{"formula": "Ni(001) on Si-ended La2SiO5(010) (X1 oxyorthosilicate structure)", "xc": "ML-r2SCAN+rVV10 with HSE06 band edges", "electron barrier [eV]": 2.30}
{"formula": "Al3Sc(111) deposited on Sc2O3(110)", "xc": "ML-r2SCAN+rVV10 with HSE06 band edges", "electron barrier [eV]": 1.62}